ML-r2SCAN predicts that Dy2RhAl3 [P63/mmc] has a Drude plasma frequency of 2.75 eV.
ML-r2SCAN gives Cr₃K₂As₃ [Amm2] a Drude plasma frequency of 1.53 eV.
ML-r2SCAN gives CoWNb₂B₃ [Cmcm] a Drude plasma frequency of 3.06 eV.
ML-r2SCAN predicts that Cu₁₁ZnAl₂Sr [Pnma] has a Drude plasma frequency of 4.66 eV.
ML-r2SCAN gives SnPt₂Ag₈ [C2/m] a Drude plasma frequency of 5.90 eV.
ML-r2SCAN predicts that NiZnScZr₃ [R3̄m] has a Drude plasma frequency of 2.74 eV.
ML-r2SCAN predicts that Y6Zn2In [Immm] has a Drude plasma frequency of 1.46 eV.
ML-r2SCAN gives LuPd2Cu [Pnma] a Drude plasma frequency of 3.58 eV.
ML-r2SCAN predicts that AuPdMg [Cm] has a Drude plasma frequency of 6.39 eV.
ML-r2SCAN predicts that Sn₃AgZn₈Y₄ [P4] has a Drude plasma frequency of 3.46 eV.
ML-r2SCAN gives SnAl₃La₂ [Pmm2] a Drude plasma frequency of 3.24 eV.
ML-r2SCAN predicts that HfZrPt6 [P4/mmm] has a Drude plasma frequency of 2.07 eV.
ML-r²SCAN, from the Fermi surface predicts that ZnRb₅GeBr₃ [P4/mmm] has a mean free-carrier plasma frequency ω_pl of 0.77 eV.
ML-r²SCAN+rVV10 predicts that PdBa₄ [P4₃32] has a Drude plasma frequency of 1.31 eV.
ML-r²SCAN+rVV10, from the Fermi surface gives TlHfS2 [R3m] a mean free-carrier plasma frequency ω_pl of 3.78 eV.
ML-r2SCAN predicts that Au₂Mn₄PN [P3̄m1] has a Drude plasma frequency of 2.81 eV.